A fitted model's guesses (not simulated directly)

Calculations on Ir3TaTi4 (104) (space group I4/mmm, #139) with ML-r2SCAN yield a work function of 3.84 eV.

Calculations on 1L-MoS2 with an a-AlN overlayer with ML-r2SCAN with hybrid band edges (remark: a learned potential made the glass; this method failed a lab check) yield an electron barrier of 1.45 eV.

With ML-r2SCAN+rVV10, we obtain for glassy Si0.74Al0.19B0.07O1.503N0.245 (remark: a learned potential made the glass) a Young's modulus of 90 GPa.

With ML-r2SCAN, we obtain for Be8Mg7LiPSe14 (space group I-42d, #122) a static dielectric constant of 7.5.

With ML-r2SCAN, we obtain for Sc5Si4 (space group P4_12_12, #92) a predicted band gap of 0.00 eV.

With ML-r2SCAN+rVV10, we obtain for 1L-MoS2 contacted by ZrTe2 a unrelaxed work of separation of 0.26 J/m².

Calculations on PbAc3S2 (100) (space group Pmma, #51) with ML-r2SCAN yield a work function of 2.59 eV.

Calculations on the (101) surface of AuGe (space group Pnma) with an ML model of the study of adsorption in HSE06 (starting from r2SCAN's structures) yield an adsorption energy of H by HSE06 of 0.05 eV.

With ML-r2SCAN, we obtain for Ca2K2Si2O7 (space group P6_3/mmc, #194) an electronic permittivity of 2.70.

Calculations on glassy 45TiO2·35BaO·20ZrO2 with ML-r2SCAN (remark: a learned potential made the glass) yield a static dielectric constant of 18.0.

With ML-r2SCAN with hybrid band edges, we obtain for Si with an a-Ca0.8Hf0.2O1.2 overlayer (remark: a learned potential made the glass; this method failed a lab check) an electron barrier of 1.27 eV.

With ML-r2SCAN+rVV10, we obtain for SnLiCs2Br5 (space group Cmc2_1, #36) a formation energy of -1.60 eV per atom.

With ML-r2SCAN, we obtain for amorphous Al52Si36La12 oxide (remark: a learned potential made the glass) a static dielectric constant of 8.4.

Calculations on Ag (111) deposited on lithiophosphate-type Li3PO4 (110) with ML-r2SCAN+rVV10 (remark: this method failed a lab check) yield a work of separation of 0.44 J/m².

With ML-r2SCAN, we obtain for ScRbCs2F6 (110) (space group Fm-3m, #225) an ionization energy of 7.57 eV.

Calculations on R-3m CuRhO2(10-14) on P63/mmc MoSe2(0001) with ML-r2SCAN+rVV10 with HSE06 band edges yield a valence offset (film less substrate) of -0.34 eV.